Rough figures, taken from calculations and perturbed at random.

The value we adopt for the approximate HSE06 with spin–orbit coupling barrier height for electrons going from In0.6875Al0.3125As0.5625Sb0.4375 to In0.4375Al0.5625As0.5625Sb0.4375 of the junction between In0.6875Al0.3125As0.5625Sb0.4375 and In0.4375Al0.5625As0.5625Sb0.4375, coherently strained to (001)-oriented InAs is 0.24 eV.
Modelling the junction between InxAl1−xAs (x = 0.3125) and InAs1−xPx (x = 0.3125), coherently strained to (001)-oriented InP with approximate HSE06 with spin–orbit coupling, one finds that the barrier height for electrons going from In0.3125Al0.6875As to InAs0.6875P0.3125 is about -0.8 eV.
Method: approximate HSE06 with spin–orbit coupling; property: barrier height for electrons going from In0.75Ga0.25As0.8125Sb0.1875 to In0.25Al0.4375Ga0.3125Sb; structure: the junction between In0.75Ga0.25As0.8125Sb0.1875 and In0.25Al0.4375Ga0.3125Sb, coherently strained to (110)-oriented GaSb; value: 1.0 eV.
Evaluating the barrier height for electrons going from Cd0.125Mg0.875S to Zn0.9375Mg0.0625Se for the junction between CdxMg1−xS (x = 0.125) and ZnxMg1−xSe (x = 0.9375), coherently strained to (110)-oriented GaAs with approximate HSE06 with spin–orbit coupling gives about 0.03 eV.
The table lists the approximate HSE06 with spin–orbit coupling barrier height for electrons going from GaAs to In0.4375Ga0.5625As0.5625P0.4375 for the junction between GaAs and In0.4375Ga0.5625As0.5625P0.4375, coherently strained to (001)-oriented GaAs as about -0.2 eV.
For the barrier height for electrons going from In0.3125Ga0.6875As to In0.25Al0.75As for the junction between InxGa1−xAs (x = 0.3125) and InxAl1−xAs (x = 0.25), coherently strained to (001)-oriented InP, the approximate HSE06 with spin–orbit coupling value is 0.6 eV.
The value we adopt for the approximate dielectric-dependent hybrid with spin–orbit coupling barrier height for electrons going from β-Ga2O3 to β-Al1.25Ga0.75O3 of the junction between β-Ga2O3 and β-(AlxGa1−x)2O3 (x = 0.625), coherently strained to (010)-oriented β-Al1.25Ga0.75O3 is about 1.48 eV.
For the junction between GaAs and InxAl1−xP (x = 0.5), coherently strained to (110)-oriented GaAs, the barrier height for electrons going from GaAs to In0.5Al0.5P at the approximate HSE06 with spin–orbit coupling level of theory is about 0.27 eV.
For a system consisting of Si0.71875Ge0.28125/Si0.78125Ge0.125Sn0.09375 on Si(001), the approximate HSE06 with spin–orbit coupling barrier height for electrons going from Si0.71875Ge0.28125 to Si0.78125Ge0.125Sn0.09375 is -0.19 eV.
Within approximate dielectric-dependent hybrid with spin–orbit coupling, the barrier height for electrons going from β-Al0.5In0.25Ga1.25O3 to β-Al0.75Ga1.25O3 for the junction between β-Al0.5In0.25Ga1.25O3 and β-(AlxGa1−x)2O3 (x = 0.375), coherently strained to (−201)-oriented β-Al0.5In0.25Ga1.25O3 comes to 0.03 eV.
Note that the approximate dielectric-dependent hybrid with spin–orbit coupling barrier height for electrons going from KTaO3 to LaAl0.5Ga0.5O3 for KTaO3/LaAl0.5Ga0.5O3 on LaGaO3(001) (remark: this method failed a lab check: barrier for electrons) is about 2.16 eV.
Result for the junction between InxAl1−xP (x = 0.0625) and AlAs1−xPx (x = 0.3125), coherently strained to (001)-oriented GaAs, approximate HSE06 with spin–orbit coupling level, barrier height for electrons going from In0.0625Al0.9375P to AlAs0.6875P0.3125: 0.1 eV.
The approximate HSE06 with spin–orbit coupling data give the barrier height for electrons going from CdS0.375Te0.625 to CdSe0.875Te0.125 for the junction between CdS1−xTex (x = 0.625) and CdSe1−xTex (x = 0.125), coherently strained to (001)-oriented Hg0.375Zn0.625Te as about -0.2 eV.
